Rough figures, taken from calculations and perturbed at random.

The short answer is that the approximate r2SCAN with hybrid band edges hole barrier for the amorphous Ti0.8Y0.2O1.9–GaN interface (remark: a learned potential made the glass) is about 1.27 eV.
In approximate r2SCAN+rVV10 with HSE06 band edges, the hole barrier associated with Pm-3m Ba3SnO(110) on Fddd Sc2Se3(001) (remark: this method failed a lab check: a barrier's change between two metals on one substrate) is about 1.05 eV.
This section concerns the CuTe(001) [Pmmn]/CuInTe2(001) [I-42d] interface (remark: this method failed a lab check: a barrier's change between two metals on one substrate), whose hole barrier in approximate r2SCAN+rVV10 with HSE06 band edges is about 0.97 eV.
With the approximate r2SCAN+rVV10 with HSE06 band edges functional, the hole barrier for the HfSi(001) [Pnma]/GeSe(100) [Pnma] interface (remark: this method failed a lab check: a barrier's change between two metals on one substrate) works out to about 0.9 eV.
For reference, the approximate r2SCAN with HSE06 band edges hole barrier for the ZnO(0001)/AuZn interface (remark: this method failed its lab check) is about 2.45 eV.
The value we adopt for the approximate r2SCAN+rVV10 with HSE06 band edges hole barrier of the Rh(110) [Fm-3m]/ZnS(110) [F-43m] interface (remark: this method failed a lab check: a barrier's change between two metals on one substrate) is about 1.54 eV.
[approximate r2SCAN with HSE06 band edges] The hole barrier for the β-Ga2O3(010)/Ni3Ge interface (remark: this method failed its lab check) is 3.01 eV.
For a system consisting of largely disordered LaNb on amorphous ZrO2 with 4.5 O/nm² between them (remark: a learned potential made the glass; doubtful), the approximate r2SCAN with HSE06 band edges hole barrier is 4.08 eV.
